Estimated by a model fitted to DFT

P63/mmc Ta2AlC(0001) on R-3 CaSnO3(01-12)
functional: ML-r2SCAN+rVV10
remark: this method failed a lab check: work of separation
work of separation per unit area: 2.82 J/m2

WN (10-10) on Mg₂SiO₄ (100)
functional: ML-r2SCAN+rVV10
remark: this method failed a lab check: work of separation
work of separation per unit area: 0.89 J/m2

ZrB₂ (10-11) on Lu (0001)
functional: ML-r2SCAN+rVV10
work of separation per unit area: 3.28 J/m2

Im-3m W(100) on Fd-3m ScNi2(110)
functional: ML-r2SCAN+rVV10
work of separation per unit area: 5.1 J/m2

P6/mmm AlB2(0001) on P2/c ScTaO4(110)
functional: ML-r2SCAN+rVV10
remark: this method failed a lab check: work of separation
work of separation per unit area: 1.03 J/m2

Sr (0001) on Ti₅Al₂C₃ (0001)
functional: ML-r2SCAN+rVV10
work of separation per unit area: 1.85 J/m2

Ce (001) on top of TiO₂ (100) (rutile structure)
functional: ML-r2SCAN+rVV10
remark: this method failed a lab check: a work of adhesion's change between two substrates
interface separation energy: 2.08 J/m2

Th (110) on MgWO₄ (110)
functional: ML-r2SCAN+rVV10
remark: this method failed a lab check: work of separation
work of separation per unit area: 2.83 J/m2

GdTaO₄ (010) on Sm₂O₂Te (101)
functional: ML-r2SCAN+rVV10
work of separation per unit area: 0.93 J/m2

Ta (110) on LuPd (111)
functional: ML-r2SCAN+rVV10
work of separation per unit area: 3.23 J/m2

Fm-3m Ir(111) on Pn-3m SiC2N4(110)
functional: ML-r2SCAN+rVV10
remark: this method failed a lab check: work of separation
work of separation per unit area: 0.64 J/m2

ErMg (100) on Ga (001)
functional: ML-r2SCAN+rVV10
work of separation per unit area: 2.87 J/m2

Ba₃SnO (100) on Nb₃Sn (110)
functional: ML-r2SCAN+rVV10
work of separation per unit area: 2.09 J/m2

Ti₃SiC₂ (0001) on MgSiAs₂ (100)
functional: ML-r2SCAN+rVV10
remark: this method failed a lab check: work of separation
work of separation per unit area: 3.52 J/m2

Ti₆Ge₅ (011) on VNi₃ (112)
functional: ML-r2SCAN+rVV10
work of separation per unit area: 3.84 J/m2

VB₂ (10-11) on Pd (100)
functional: ML-r2SCAN+rVV10
work of separation per unit area: 4.06 J/m2

CuZn (110) on top of YOF (0001) (rhombohedral oxyfluoride structure)
functional: ML-r2SCAN+rVV10
remark: this method failed a lab check: a work of adhesion's change between two substrates
interface separation energy: 0.38 J/m2

Zr₅Te₄ (110) on Na₂S₅ (011)
functional: ML-r2SCAN+rVV10
remark: this method failed a lab check: work of separation
work of separation per unit area: 0.8 J/m2

hexagonal CdSe (11-20) on YF₃ (101)
functional: ML-r2SCAN+rVV10
work of separation per unit area: 0.37 J/m2

HoTl (100) on TiAl₃ (101)
functional: ML-r2SCAN+rVV10
work of separation per unit area: 2.91 J/m2

LuPd (100) on K₂Se₃ (010)
functional: ML-r2SCAN+rVV10
remark: this method failed a lab check: work of separation
work of separation per unit area: 3.25 J/m2

Ti (0001) on top of TiN (110) (rock salt structure)
functional: ML-r2SCAN+rVV10
remark: this method has passed no lab check, and failed one on pairs that react
interface separation energy: 4.6 J/m2

Cu3Au(111) on Ta2Si(112) (CuAl2 structure)
functional: ML-r2SCAN+rVV10
remark: this method has passed no lab check, and failed one on pairs that react
interface separation energy: 3.24 J/m2

Zr₂Ni (110) on YOF (0001)
functional: ML-r2SCAN+rVV10
remark: this method failed a lab check: work of separation
work of separation per unit area: 0.96 J/m2

Ag (100) on t-HfO₂ (001)
functional: ML-r2SCAN+rVV10
remark: this method failed a lab check: work of separation
work of separation per unit area: 0.68 J/m2

TaN (10-11) (P-62m) on ZrN (100)
functional: ML-r2SCAN+rVV10
work of separation per unit area: 2.31 J/m2

trigonal GeO₂ (10-11) on Ca₂SiO₄ (100)
functional: ML-r2SCAN+rVV10
work of separation per unit area: 1.19 J/m2

Fe (100) on LaAsTe (001)
functional: ML-r2SCAN+rVV10
remark: this method failed a lab check: work of separation
work of separation per unit area: 2.25 J/m2

YZn (111) on Os (0001)
functional: ML-r2SCAN+rVV10
work of separation per unit area: 3.73 J/m2

Ir₃Si₄ (100) on RuAs₂ (010)
functional: ML-r2SCAN+rVV10
remark: this method failed a lab check: work of separation
work of separation per unit area: 1.97 J/m2

LaTaO₄ (100) on Si₃Ge (112) [diamond structure (110)]
functional: ML-r2SCAN+rVV10
work of separation per unit area: 1.16 J/m2

P-6m2 MoP(10-10) on P-3m1 CaMg2As2(0001)
functional: ML-r2SCAN+rVV10
remark: this method failed a lab check: work of separation
work of separation per unit area: 1.14 J/m2